Estimates from a network trained on simulations for known or invented materials (not calculations):

## AuRhCo (space group #44)
ML-r2SCAN results
imaginary part of the dielectric constant due to interband transitions at 1.25 eV: 41

## In3Ag8La3 (space group #12)
ML-r2SCAN results
imaginary part of the dielectric constant due to interband transitions at 1.25 eV: 30